Wherever a method is named below, the value is a machine-learned estimate of what it would give, not a calculation or measurement. Some random noise has been added.

In the case of YB6(111) coated with Cu(111), with N at a dose of 4.6e14 cm^-2 at the boundary (remark: not checked against measurements), the work of separation from surrogate DFT (r2SCAN) is 1.5 J/m^2.
The short answer is that the surrogate DFT (r2SCAN) segregation energy (best interface site versus semiconductor bulk, negative values favour pile-up) for an extra Cr atom between lattice sites placed at the PtGe2-on-Ge(001) interface (remark: an idealized interface) is -2.3 eV.
If surrogate hybrid DFT (HSE06) is used for interstitial Mn next to interstitial Pt in zinc-blende CdTe (F-43m), the resulting binding energy of the complex (isolated defects minus complex) for neutral defects is about 1.3 eV.
Our surrogate DFT (r2SCAN) estimate of the bulk-to-interface transfer energy (dopant energy at the best interface site minus that in the semiconductor) for a single Ni interstitial where WNi4 meets Si(111) (remark: an idealized interface) is -1.7 eV.
The predicted segregation energy (energy change on moving the dopant from inside the semiconductor to its most stable interface site) for Mn at an interstitial site at the interface that Si(001) forms with HfGe2 (remark: an idealized interface), using surrogate DFT (r2SCAN), is -1.97 eV.
Method: surrogate DFT (r2SCAN); property: best-site segregation energy; structure: an extra Ta atom between lattice sites at the Ge(001) face beneath a layer of Ni3Ge (remark: an idealized interface); value: -3.6 eV.
Next is Cl incorporated on the O sublattice complexed with the W interstitial (Cl_O–W_i) in monoclinic zirconium oxide (P2_1/c), where surrogate hybrid DFT (HSE06) puts the binding energy (positive if bound) for neutral pair from neutral constituents at -1.33 eV.
